## Sn2TiSe3S3 (C2/c)
ML-r²SCAN+rVV10 results
compression modulus: 33.2 GPa

## Bi2AlGa3Y3 (P-62m)
ML-r2SCAN meta-GGA results
compression modulus: 63 GPa

## LaScNi2Al4 (Amm2)
ML-r2SCAN meta-GGA results
compression modulus: 92 GPa

## RbPaI2Br8 (P-1)
ML-r²SCAN+rVV10 results
compression modulus: 10.6 GPa

## BeSe2O4 (Pnma)
ML-r²SCAN+U results
compression modulus: 42.4 GPa

## RuSn9Sc4Hf2Ca6 (Pmmn)
ML-r2SCAN meta-GGA results
compression modulus: 58 GPa

## Ag2Hf5La (I4/mmm)
ML-r2SCAN meta-GGA results
compression modulus: 90 GPa

## BaHgTe2 (Pna21)
ML-r²SCAN+rVV10 results
compression modulus: 26.7 GPa

## Ca3Se2S (Cc)
ML-r²SCAN+rVV10 results
compression modulus: 36.2 GPa

## Sr2YSb5Pt (C2/m)
ML-r²SCAN+rVV10 results
compression modulus: 55 GPa

## MoP2O7 (P21)
ML-r²SCAN+U results
compression modulus: 64 GPa

## Bi8AlTl7 (F-43m)
ML-r²SCAN+rVV10 results
compression modulus: 32.7 GPa